According to ML-r2SCAN+rVV10, Al-Si-Ta-O glass (cation ratio Al:Si:Ta = 87:9:4) (remark: a learned potential made the glass) has a material density of 3.4 g cm⁻³.
According to ML-r2SCAN+rVV10, the (110) surface of beta-PbF2 has a VBM depth below vacuum of 6.7 eV.
According to ML-r2SCAN+D4, orthorhombic YSbSe3 [Pnma] has a shear modulus of 18 GPa.
According to ML-PBEsol, the (0001) surface of hexagonal YSc2Ti [P-6m2] has an E_surf of 1.2 J/m².
At the ML-r2SCAN level, a single Si ↔ Mg site swap in monoclinic MgSiO3 [C2/c] (charge: 0) shows a ΔE for site exchange of a nearby atom pair of 3.7 eV.
According to ML-r2SCAN+rVV10, trigonal PtHfTeS6 [P3m1] has a heat of formation of -0.7 eV atom⁻¹.
At the ML-PBEsol level, the (401) surface of orthorhombic Ti4MoNi3 [Cmcm] shows a work function Φ of 4.2 eV.
At the ML-r2SCAN level, orthorhombic LiCu2Sn [Pmmn] shows a heat of formation of -0.2 eV atom⁻¹.
At the ML-r2SCAN with HSE06 band edges level, substitutional nitrogen on the oxygen site (NO) in orthorhombic CaBi2Ta2O9 [Cmc21] (at the allowed chemical potentials that minimize its formation energy) (remark: further charges may be stable) shows an E_form (EF at midgap) of 3.3 eV.
According to ML-r2SCAN, rhombohedral LiLu3Ga4Co3Pd4 [R3m] has a predicted bandgap energy of 0.0 eV.
At the ML-r2SCAN with HSE06's shift level, amorphous Si66Al22B12 oxynitride with 26% N (remark: a learned potential made the glass; this method failed a lab check) shows a predicted Tauc bandgap Eg of 5.7 eV.
According to ML-r2SCAN+rVV10, the (011) surface of Na2MgO2 [P-1] has a VBM depth below vacuum of 3.6 eV.
According to ML-r2SCAN+rVV10 with HSE06 band edges, a Rh(111)/B-type pentoxide-structured Ta2O5(110) stack has a ΦBn of 2.1 eV.
At the ML-r2SCAN+rVV10 with HSE06 band edges level, fcc Th(100) deposited on trigonal BaZnO2(0001) (remark: this method failed a lab check) shows a ΦBn of 0.3 eV.
At the ML-r2SCAN level, HfPd4PtSr2 [I4/mmm] shows a shear modulus of 37 GPa.
At the ML-r2SCAN+rVV10 with HSE06 band edges level, Pnnm In4Se3(010) on I4/mmm Ca4Bi2O(001) shows an Ev(In4Se3) - Ev(Ca4Bi2O) of -0.7 eV.